an ML model of a dielectric-dependent hybrid+SOC gives the β-(AlxGa1−x)2O3 (x = 0.75)–β-Al1.25In0.25Ga0.5O3 heterointerface grown on β-Al0.25Ga1.75O3(010) (remark: this method failed a lab check) a conduction band offset of β-Al1.25In0.25Ga0.5O3 with respect to β-Al1.5Ga0.5O3 of -0.8 eV.
an ML model of a dielectric-dependent hybrid+SOC predicts that the AgNbO3–CaGeTe3 heterointerface grown on NaSbO3(001) (remark: this method failed a lab check) has a conduction band offset of CaGeTe3 with respect to AgNbO3 of 0.8 eV.
an ML model of a dielectric-dependent hybrid+SOC predicts that β-In0.25Ga1.75O3/β-Al0.5In0.5GaO3 on β-Al0.5Ga1.5O3(001) (remark: this method failed a lab check) has a conduction band offset of β-Al0.5In0.5GaO3 with respect to β-In0.25Ga1.75O3 of 0.1 eV.
an ML model of a dielectric-dependent hybrid+SOC predicts that the β-Al0.75In0.5Ga0.75O3–β-AlxIn1−xGaO3 (x = 0.75) heterointerface grown on β-Al0.5In0.25Ga1.25O3(010) (remark: this method failed a lab check) has a conduction band offset of β-Al0.75In0.25GaO3 with respect to β-Al0.75In0.5Ga0.75O3 of 0.5 eV.